Surrogate-model predictions

rhombohedral LaAlO3 (R-3c), vacancy of La next to a vacancy of La / estimated hybrid DFT (HSE06) (remark: shallow levels aren't counted) / (-4/-5) CTL below the CBM: 3.81 eV
hexagonal La2O3 (P-3m1, no. 164), complex of a Hf dopant on a La site and a C dopant on a La site / surrogate hybrid DFT (HSE06) / association energy (> 0 is attractive) for (C_La–Hf_La)^+5 from C_La^+4 + Hf_La^+1: 0.25 eV
α-quartz SiO2, complex of the Cr interstitial and a Ge dopant on a Si site / ML-hybrid DFT (HSE06) (remark: shallow levels aren't counted) / (0/-1) CTL above the VBM: 7.02 eV
α-quartz GeO2 (P3121, no. 152), complex of a Te dopant on an O site and a Mg dopant on a Ge site / ML-hybrid DFT (HSE06) / association energy (> 0 is attractive) for (Mg_Ge–Te_O)^+1 from Mg_Ge^0 + Te_O^+1: 4.35 eV